Surrogate-model predictions

We ran ML-predicted HSE06 on the Sn–Nb complex (SnIn–NbIn) in ZB indium phosphide (remark: shallow levels aren't counted) and found that its charge-state transition level (+3/+2) referenced to the VBM is 0.46 eV.
When the O–Mo complex (OC–MoC) in cubic diamond (carbon) is calculated with estimated HSE06, the complex binding energy (EF at midgap, positive if bound) is 4.74 eV.
When the vacancy–Fe complex (VCd–FeCd) in zinc-blende cadmium telluride in F-43m is calculated with estimated HSE06 (remark: shallow levels aren't counted), the charge-state transition level (+1/0) under the CBM is 1.39 eV.
When interstitial Co next to interstitial vanadium (V, which isn't a vacancy) in rutile SnO2 in P42/mnm is calculated with ML-predicted HSE06, the complex binding energy (Co_i⁺² + vanadium_i⁺² ⇌ (Co_i-vanadium_i)⁺⁴, positive if bound) is -0.97 eV.
We ran estimated HSE06 on As migration by the interstitial mechanism in ZnSe in F-43m (zinc-blende, charge 0) and found that its migration barrier is 0.54 eV.
When Hf on Al's site next to Sb on Al's site in α-Al2O3 in R-3c is calculated with ML-estimated HSE06, the complex binding energy (Hf_Al⁰ + Sb_Al⁻² ⇌ (Hf_Al-Sb_Al)⁻², positive if bound) is 1.7 eV.
We ran ML-predicted HSE06 on the Te–F complex (TeGe–FGe) in diamond-cubic germanium in Fd-3m (remark: shallow levels aren't counted) and found that its charge-state transition level (+1/0) referenced to the VBM is 0.65 eV.
We ran ML-predicted HSE06 on the Zn–F complex (Zn_i–F_O) in wurtzite zinc oxide in P6_3mc and found that its complex binding energy (neutral defects, positive if bound) is -0.36 eV.